Task: estimate the ML-HSE06 with spin–orbit coupling result for the In0.5625Ga0.4375As–Al0.125Ga0.875As heterointerface on a (001) InP substrate (remark: this method failed a lab check).
Answer: conduction band step from the first layer to the second layer 0.33 eV

Q: What does ML-r2SCAN give for Co with Fe in solid solution (700 K)?
A: The GB segregation free energy is -0.15 eV.

Q: What does ML-r2SCAN give for the CoTl/a-Al2O3 interface (remark: a learned potential made the glass; this method failed a lab check)?
A: The effective work function (EWF) is 3.91 eV.

Q: What does ML-r2SCAN+rVV10 give for BaZr4Se8 (R-3m)?
A: The estimated bandgap energy is 0.00 eV.

Q: What does ML-r2SCAN+rVV10 give for BaMgGeS4 (Fdd2, #43)?
A: The me* is 1.09 m_0.

Q: What does ML-HSE06 give for a Te substitutional on Se in Rb2Se2 (P-62m, #189) (remark: further charges may be stable)?
A: The acceptor ionization energy (0/−) is 1.87 eV.

Task: estimate the ML-r2SCAN result for Y10Mg2Zn8Pt3 (I4/mmm, #139).
Answer: bulk modulus B0 72 GPa

Q: What does ML-r2SCAN+rVV10 give for cubic Cs2TeCl6(100) deposited on rhombohedral RbNdO2(10-14) (remark: this method failed a lab check)?
A: The ideal work of separation is 0.19 J m-2.

Task: estimate the ML-r2SCAN+rVV10 result for cubic Si(110) deposited on rhombohedral GeSb2Te4(0001) (remark: this method failed a lab check).
Answer: ideal work of separation 0.78 J m-2

Task: estimate the ML-r2SCAN result for the (011) surface of Sn2VO6 (P21/c, #14).
Answer: IP 5.93 eV

Q: What does ML-r2SCAN give for amorphous Y56Si38Ti6 oxynitride with 9% N (remark: a learned potential made the glass)?
A: The energy of formation is -3.26 eV per atom.

Task: estimate the ML-r2SCAN result for Sr3Ag2Au4 (C2/m, #12).
Answer: bulk modulus B0 53 GPa

Q: What does ML-HSE06 with spin–orbit coupling give for the In0.3125Ga0.6875As–GaAs0.9375P0.0625 heterointerface on a (001) In0.25Al0.75As0.25P0.75 substrate (remark: this method failed a lab check)?
A: The valence band step from the second layer to the first layer is 0.18 eV.

Task: estimate the ML-r2SCAN result for Ba3Ho3NiAgPt3 (C2/m, #12).
Answer: intraband plasma frequency 2.51 eV

Task: estimate the ML model of a dielectric-dependent hybrid with spin–orbit coupling result for the BaTiO3–PbTiO3 heterointerface on a (001) NdGaO3 substrate (remark: this method failed a lab check).
Answer: conduction band step from the first layer to the second layer 0.06 eV

Task: estimate the ML-HSE06 result for Gd5Y3Se4O8 (P21, #4).
Answer: static εr 17.2